Machine-learning estimates, not calculations

At the ML-estimated r2SCAN meta-GGA level, the Br–vacancy pair moving on the As sublattice in cubic gallium arsenide (F-43m) (zinc-blende, +3 charge state) shows a migration barrier of 2.44 eV.
According to ML-r2SCAN meta-GGA, the Cd–vacancy pair moving on the B sublattice in cubic boron nitride (F-43m) (zinc-blende, -4 charge state) has a migration barrier of 3.24 eV.
According to estimated HSE06 hybrid DFT, La migration by the interstitial mechanism in WSe2 (P63/mmc) (bulk 2H, charge +3) has a migration barrier of 1.6 eV.
At the surrogate r2SCAN meta-GGA level, migration of the vanadium interstitial in cubic silicon carbide (F-43m) (3C, +3 charge state) shows a migration barrier of 2.67 eV.
According to estimated r2SCAN meta-GGA, Zn migration by the interstitial mechanism in ZrO2 (P21/c) (monoclinic, charge +2) has a migration barrier of 2.15 eV.
According to ML-r2SCAN meta-GGA, the O–vacancy pair moving on the Ti sublattice in cubic titanium nitride (Fm-3m) (rock-salt) has a migration barrier of 4.01 eV.
According to ML-r2SCAN meta-GGA, the S–vacancy pair moving on the Si sublattice in cubic cobalt disilicide (Fm-3m) (fluorite-type) has a migration barrier of 2.06 eV.
At the ML-predicted r2SCAN meta-GGA level, migration of the Ge interstitial in rhombohedral lanthanum aluminate (R-3c) (rhombohedral, neutral) shows a migration barrier of 0.98 eV.
According to estimated HSE06 hybrid DFT, vanadium migration by the interstitial mechanism in Si (Fd-3m) (diamond-cubic, charge +3) has a migration barrier of 1.38 eV.
According to ML-predicted r2SCAN meta-GGA, migration of the Sn interstitial in cubic cuprous oxide (Pn-3m) (cuprite, +2 charge state) has a migration barrier of 0.6 eV.
At the estimated r2SCAN meta-GGA level, the Ba–vacancy pair moving on the Be sublattice in hexagonal beryllium oxide (P63mc) (wurtzite, -2 charge state) shows a migration barrier of 2.6 eV.
According to surrogate HSE06 hybrid DFT, I migration by the vacancy mechanism in SrTiO3 (I4/mcm) (tetragonal, on O's site, paired with a vacancy of O, charge +3) has a migration barrier of 1.19 eV.
According to surrogate r2SCAN meta-GGA, migration of the Ga interstitial in cubic YAG (Ia-3d) (garnet, -1 charge state) has a migration barrier of 0.68 eV.
According to ML-r2SCAN meta-GGA, migration of the B interstitial in cubic aluminum arsenide (F-43m) (zinc-blende, +3 charge state) has a migration barrier of 0.89 eV.
At the ML-predicted r2SCAN meta-GGA level, P migration by the vacancy mechanism in Ag (Fm-3m) (fcc, on Ag's site, paired with a vacancy of Ag) shows a migration barrier of 0.53 eV.
According to ML-r2SCAN meta-GGA, the Ni–vacancy pair moving on the Sc sublattice in cubic scandium oxide (Ia-3) (bixbyite, -2 charge state) has a migration barrier of 2.42 eV.
According to ML-HSE06 hybrid DFT, W migration by the vacancy mechanism in In2O3 (Ia-3) (bixbyite, on In's site, paired with a vacancy of In, charge 0) has a migration barrier of 3.35 eV.
At the surrogate r2SCAN meta-GGA level, migration of the vanadium interstitial in cubic zinc telluride (F-43m) (zinc-blende, +2 charge state) shows a migration barrier of 1.24 eV.
At the ML-estimated HSE06 hybrid DFT level, the Ba–vacancy pair moving on the Ga sublattice in monoclinic gallium oxide (C2/m) (β-phase, -4 charge state) shows a migration barrier of 2.41 eV.
According to estimated r2SCAN meta-GGA, migration of the W interstitial in cubic zinc selenide (F-43m) (zinc-blende, +1 charge state) has a migration barrier of 1.04 eV.
At the ML-estimated r2SCAN meta-GGA level, migration of the B interstitial in hexagonal silicon nitride (P63/m) (β-phase, +3 charge state) shows a migration barrier of 0.6 eV.
According to ML-predicted r2SCAN meta-GGA, migration of the Br interstitial in trigonal lanthanum oxide (P-3m1) (hexagonal, -1 charge state) has a migration barrier of 0.92 eV.
According to surrogate HSE06 hybrid DFT, migration of the I interstitial in rhombohedral alumina (R-3c) (corundum, -1 charge state) has a migration barrier of 1.58 eV.
At the ML-r2SCAN meta-GGA level, the Mn–vacancy pair moving on the Ga sublattice in hexagonal gallium nitride (P63mc) (wurtzite, -3 charge state) shows a migration barrier of 2.05 eV.
According to ML-predicted r2SCAN meta-GGA, the Ni–vacancy pair moving on the Si sublattice in orthorhombic titanium disilicide (Fddd) (C54) has a migration barrier of 1.11 eV.
At the ML-predicted HSE06 hybrid DFT level, Br migration by the interstitial mechanism in GaP (F-43m) (zinc-blende, charge -1) shows a migration barrier of 0.93 eV.
At the ML-estimated r2SCAN meta-GGA level, migration of the Cr interstitial in cubic boron arsenide (F-43m) (zinc-blende, +2 charge state) shows a migration barrier of 2.15 eV.